Surrogate-model predictions

When Fd-3m TiW (100) [bcc (100)] grown on F-43m SiC (111)A is calculated with surrogate r²SCAN+rVV10 (remark: this method failed a lab check: work of separation), the ideal work of separation (W_sep) is 5.2 J m-2.

When I4/mmm Pt2Si (101) grown on Fm-3m LiF (100) is calculated with surrogate r²SCAN+rVV10 (remark: this method failed a lab check: work of separation), the ideal work of separation (W_sep) is 0.3 J m-2.

We ran surrogate r²SCAN+rVV10 on Fm-3m ZrB12 (111) grown on F-43m AgI (110) (remark: this method failed a lab check: work of separation) and found that its ideal work of separation (W_sep) is 0.9 J m-2.

We ran surrogate r²SCAN+rVV10 on P63/mmc Hf3Al3C5 (0001) grown on Fm-3m Co2FeAl (100) and found that its ideal work of separation (W_sep) is 3.9 J m-2.

We ran surrogate r²SCAN+rVV10 on Fm-3m NaCl (100) grown on Ibam SiSe2 (110) and found that its ideal work of separation (W_sep) is 0.2 J m-2.

We ran surrogate r²SCAN+rVV10 on Pnma SrZnO2(001) on R-3m Sr2NI(0001) and found that its ideal work of separation (W_sep) is 0.3 J m-2.

When P-3m1 Ta2C (01-11) grown on P4/nmm PbBrF (001) is calculated with surrogate r²SCAN+rVV10 (remark: this method failed a lab check: work of separation), the ideal work of separation (W_sep) is 1 J m-2.

We ran surrogate r²SCAN+rVV10 on C2/m Pt3Si (10-1) grown on R-3c LaAlO3 (11-20) (remark: this method failed a lab check: work of separation) and found that its ideal work of separation (W_sep) is 1.9 J m-2.

When Cmc21 ZrGeTe4 (010) grown on R-3m Ge4As2Te7 (0001) is calculated with surrogate r²SCAN+rVV10, the ideal work of separation (W_sep) is 0.2 J m-2.

We ran surrogate r²SCAN+rVV10 on Pm-3m NbIr3 (110) grown on P-421c Pd4Se (110) and found that its ideal work of separation (W_sep) is 5.3 J m-2.

When Pnma FeB (210) grown on F-43m CdS (100) is calculated with surrogate r²SCAN+rVV10 (remark: this method failed a lab check: work of separation), the ideal work of separation (W_sep) is 1.5 J m-2.

We ran surrogate r²SCAN+rVV10 on Fm-3m PtIn2 (111) grown on Pm-3m NdCd (100) and found that its ideal work of separation (W_sep) is 2.5 J m-2.

We ran surrogate r²SCAN+rVV10 on C2/m Pt3Si (11-1) grown on P42/mnm MgF2 (101) (remark: this method failed a lab check: work of separation) and found that its ideal work of separation (W_sep) is 0.6 J m-2.

When P63/mmc Ho (0001) grown on P42/mnm MgF2 (100) is calculated with surrogate r²SCAN+rVV10 (remark: this method failed a lab check: work of separation), the ideal work of separation (W_sep) is 0.9 J m-2.

When P63/mmc Dy(10-10) on P4/mmm Sr2Nb5O9(001) is calculated with surrogate r²SCAN+rVV10, the ideal work of separation (W_sep) is 2.7 J m-2.

When P-3m1 SiTe2 (10-10) grown on P21/m TaSe3 (10-1) is calculated with surrogate r²SCAN+rVV10, the ideal work of separation (W_sep) is 0.2 J m-2.

When P63/mmc Cr2AlC(10-10) on Fm-3m PbS(100) is calculated with surrogate r²SCAN+rVV10 (remark: this method failed a lab check: work of separation), the ideal work of separation (W_sep) is 1 J m-2.

When Cmcm YGe (010) grown on Pm-3m HoHg (110) is calculated with surrogate r²SCAN+rVV10, the ideal work of separation (W_sep) is 2 J m-2.

We ran surrogate r²SCAN+rVV10 on P63/mmc Ta4AlC3(0001) on Fm-3m Cu(111) and found that its ideal work of separation (W_sep) is 4.3 J m-2.

We ran surrogate r²SCAN+rVV10 on Fm-3m Co2MnSi(111) on P-6m2 TaN(10-10) and found that its ideal work of separation (W_sep) is 3 J m-2.

When Fm-3m Pd (110) grown on Fm-3m ThP (100) is calculated with surrogate r²SCAN+rVV10, the ideal work of separation (W_sep) is 3.4 J m-2.

We ran surrogate r²SCAN+rVV10 on Cmcm Nb2B3(010) on Pm-3m PrHg(110) and found that its ideal work of separation (W_sep) is 2.7 J m-2.

When P63/mmc Ta2AlC (0001) grown on P-3m1 CaZn2As2 (0001) is calculated with surrogate r²SCAN+rVV10 (remark: this method failed a lab check: work of separation), the ideal work of separation (W_sep) is 2.7 J m-2.

When Pm-3m VTc (110) grown on Im-3m W (110) is calculated with surrogate r²SCAN+rVV10, the ideal work of separation (W_sep) is 5.9 J m-2.

When Cmcm Fe3Al2Si4(001) on Fm-3m Pt(111) is calculated with surrogate r²SCAN+rVV10, the ideal work of separation (W_sep) is 4.8 J m-2.

We ran surrogate r²SCAN+rVV10 on Pm-3m PrB6 (111) grown on Pm-3m HoHg (111) and found that its ideal work of separation (W_sep) is 2 J m-2.

We ran surrogate r²SCAN+rVV10 on Fd-3m HfMo2 (110) grown on P-1 HfZrO4 (001) [baddeleyite (001)] (remark: this method failed a lab check: work of separation) and found that its ideal work of separation (W_sep) is 2.7 J m-2.

When Im-3m Li (110) grown on Cmcm CaTi2O4 (001) is calculated with surrogate r²SCAN+rVV10, the ideal work of separation (W_sep) is 1.3 J m-2.

When P-3m1 TiTe2(0001) on P21/c LaVO4(010) is calculated with surrogate r²SCAN+rVV10 (remark: this method failed a lab check: work of separation), the ideal work of separation (W_sep) is 0.2 J m-2.

When Pm-3m YZn(110) on I4/mcm W2B(101) is calculated with surrogate r²SCAN+rVV10, the ideal work of separation (W_sep) is 3.6 J m-2.

We ran surrogate r²SCAN+rVV10 on I4/mmm Pa(110) on Pm-3m VRh3(111) and found that its ideal work of separation (W_sep) is 4.8 J m-2.

We ran surrogate r²SCAN+rVV10 on Pm-3m ZrRh3(110) on F-43m LiZnP(110) (remark: this method failed a lab check: work of separation) and found that its ideal work of separation (W_sep) is 3.1 J m-2.